Surrogate-model predictions

Q: What does ML-r2SCAN+rVV10 give for cubic FeNi₃(111) on top of rhombohedral Fe₂O₃(0001) (remark: this method failed a lab check: work of separation)?
A: The work of separation is 1.5 J/m².

Task: estimate the ML-r2SCAN+rVV10 result for Fm-3m LiF(100) on C2/m In2Si2O7(110).
Answer: work of separation 0.7 J/m²

Task: estimate the ML-r2SCAN+rVV10 result for monoclinic HfTe₃(001) on top of orthorhombic WTe₂(001).
Answer: work of separation 0.3 J/m²

Q: What does ML-r2SCAN+rVV10 give for rhombohedral As(0001) on top of orthorhombic FeSi₂(110) (remark: this method failed a lab check: work of separation)?
A: The work of separation is 1.13 J/m².

Task: estimate the ML-r2SCAN+rVV10 result for chalcopyrite AgGaTe₂(110) on top of rhombohedral Sr₂NI(101̄4).
Answer: work of separation 0.67 J/m²

Task: estimate the ML-r2SCAN+rVV10 result for Pnma NaMgF3(101) on I4/mmm Sr2ZnN2(001).
Answer: work of separation 1.78 J/m²

Q: What does ML-r2SCAN+rVV10 give for hexagonal Ru(0001) on top of rhombohedral NaErS₂(0001) (remark: this method failed a lab check: work of separation)?
A: The work of separation is 0.52 J/m².

Q: What does ML-r2SCAN+rVV10 give for tetragonal Ti₅Si₄(100) on top of hexagonal Hf₂S(0001)?
A: The work of separation is 3.77 J/m².

Task: estimate the ML-r2SCAN+rVV10 result for orthorhombic AlGaN₂(010) [wurtzite (10-10)] on top of zircon-type YVO₄(110).
Answer: work of separation 1.08 J/m²

Task: estimate the ML-r2SCAN+rVV10 result for orthorhombic LaRh(111) on top of face-centered cubic Pd(110).
Answer: work of separation 3.7 J/m²

Q: What does ML-r2SCAN+rVV10 give for body-centered cubic K(111) on top of cubic AlP(111)B (remark: this method failed a lab check: work of separation)?
A: The work of separation is 1.29 J/m².

Task: estimate the ML-r2SCAN+rVV10 result for Fm-3m CoSi2(110) on P-3m1 Ti2O(0001).
Answer: work of separation 4.99 J/m²